# Output of a DFT surrogate for materials that may not exist

We ran ML-r2SCAN on a ZnSnN₂(120) slab (space group No. 33) and found that its ionization potential is 5.31 eV.
When Bi₃Pd₂Au₅Se₁₀ (space group No. 5) is calculated with ML-r2SCAN, the mean electron mass is 0.47 electron masses.
When Pt₃Ce₄Zr₃O₂₀ (space group No. 25) is calculated with ML-HSE06, the estimated band gap is 2.48 eV.
We ran ML-r²SCAN+U on the (-111) surface of SrNi2(NbO4)2 (space group P-1) and found that its surface energy is 0.78 J/m².